Machine-learned estimates follow: all values approximate what the named method would give, and none is a calculation or measurement. Some random noise has been added.

For the segregation energy per dopant atom for one P atom in place of a host Si atom at the Si(001) face beneath a layer of Sn (remark: an idealized interface), the ML-r²SCAN value is about -1.0 eV.
Within ML-HSE, the E_bind for neutral pair from neutral constituents (> 0 is attractive) for Ti on Si's site next to interstitial Cr in diamond cubic Si (Fd-3m) comes to 1.6 eV.
With ML-HSE, the complex binding energy (neutral defects, positive means attraction) for the arsenic-hydrogen pair (As_Se–H_Se) in 2H-tungsten diselenide is 0.2 eV.
Modelling a pair made of Ge-site Br and a Nb interstitial in zinc-blende Si0.5Ge0.5 (chemically ordered alloy) with ML-HSE, one finds that the pair binding energy (positive means attraction) for neutral defects is about 2.0 eV.
With exchange and correlation described by ML-r²SCAN, the relaxed separation work for a film of Au(111) on PdSi(111) (MnP structure) with a sheet density of 1.4e15 Cr atoms per cm² at the interface (remark: not checked against measurements) is 2.71 J/m^2.
When a single Au interstitial at the junction of ZrIr2 (relaxed from COD 1522490) and Si(001) (remark: an idealized interface) is treated with ML-r²SCAN, the interfacial dopant segregation energy is -2.1 eV.
Q: What is the ML-HSE pairing energy (energy cost of separating the pair) for neutral pair from neutral constituents for H on O's site next to interstitial Hf in HfZrO4 (Pc, an ordered alloy)? A: about 1.2 eV.
